Properties predicted by machine learning for possibly hypothetical materials (not calculations).

We ran ML-DFT (r2SCAN) on Y3Ir7Ga2 in R-3m and found that its C13 is 131 GPa.